Surrogate-model predictions

[ML-estimated r2SCAN+rVV10] LaRu2(100) on NdOCl(001) (remark: this method failed a lab check: work of separation): work of separation = 0.7 J/m²